compound & symmetry & theory & Drude plasma frequency [eV] \\
\hline
ZrTiCSn & P$\bar{6}$m2 & ML-r²SCAN & 4.45 \\
BaCaTe2F & P4/nmm & ML-r2SCAN+rVV10 & 4.25 \\